ML estimates for materials that may not exist (not simulated directly)

[ML-r²SCAN] 94SiO₂–3TiO₂–3MgO glass (mol%) (remark: a learned potential made the glass): formation energy = -2.9 eV/atom
[ML-r2SCAN+D3] Ge₃₁Se₁₉Sb₅₀ glass (remark: a learned potential made the glass): formation energy = 0.0 eV/atom
[ML-r²SCAN] amorphous La71Y20Ga9 oxide (remark: a learned potential made the glass): formation energy = -3.3 eV/atom
[ML-r2SCAN+D3] amorphous Sb8S92 (remark: a learned potential made the glass): formation energy = 0.0 eV/atom
[ML-r²SCAN] amorphous As45Ti39Al16 oxide (remark: a learned potential made the glass): formation energy = -2.5 eV/atom
[ML-r²SCAN] amorphous Si68Ga32 oxynitride with 27% N (remark: a learned potential made the glass): formation energy = -2.2 eV/atom
[ML-r²SCAN] Si₀.₅₇La₀.₃₄Ti₀.₀₉O₁.₆₄₄N₀.₁₂₄ glass (remark: a learned potential made the glass): formation energy = -3.1 eV/atom
[ML-r²SCAN] Sr₀.₄₅Si₀.₃₇Ta₀.₁₈O₀.₉₀₇N₀.₄₈₉ glass (remark: a learned potential made the glass): formation energy = -2.4 eV/atom
[ML-r²SCAN] 27.5Sc₂O₃–25.2Al₂O₃–47.3SiO₂ glass (mol%) (remark: a learned potential made the glass): formation energy = -3.2 eV/atom
[ML-r2SCAN+D3] Te₁₆S₈₄ glass (remark: a learned potential made the glass): formation energy = 0.1 eV/atom
[ML-r²SCAN] Mg₀.₆₈Al₀.₂₆Sc₀.₀₆O₀.₆₆₇N₀.₃₂₉ glass (remark: a learned potential made the glass): formation energy = -2.2 eV/atom
[ML-r2SCAN+D3] Ge₄₄As₁₈Se₃₈ glass (remark: a learned potential made the glass): formation energy = 0.0 eV/atom